Neural-network predictions for possibly hypothetical materials

Crystal & Space group & Functional & Estimated band gap [eV] \\
\hline
BaZn$_{6}$TeRu$_{7}$ & Fd$\bar{3}$m & ML-DFT-HSE06 & 0.00 \\
Sr$_{4}$Hg$_{4}$Ir$_{3}$F$_{25}$ & C2/m & ML-DFT-HSE06 & 1.90 \\
Ge$_{2}$O(AcO$_{3}$)$_{2}$ & P321 & ML-GW (G0W0 from r2SCAN) & 6.18 \\
EuBe$_{3}$O$_{4}$ & P$\bar{6}$2c & ML-DFT-HSE06 & 2.47 \\
C$_{18}$H$_{18}$OSi & P2$_{1}$ & ML-DFT-HSE06 & 3.99 \\
Sr$_{2}$OsRuO$_{7}$ & Pmm2 & ML-DFT-HSE06 & 0.81 \\
Ag$_{2}$MnSiS$_{4}$ & I$\bar{4}$2m & ML-DFT-HSE06 & 2.70 \\
HgRuF6 & R-3 & ML-DFT-HSE06 & 2.21 \\
CdGdO2Cl & Cmcm & ML-DD-r2SCANH with spin-orbit coupling & 5.13 \\
Al4Ga2O9 & P-3c1 & ML-PBE0 & 7.52 \\
Ga$_{2}$MoO$_{6}$ & P6$_{3}$/mcm & ML-DFT-HSE06 & 2.46 \\
C$_{14}$H$_{13}$Cl$_{2}$NO$_{3}$ & P$\bar{1}$ & ML-DFT-HSE06 & 3.63 \\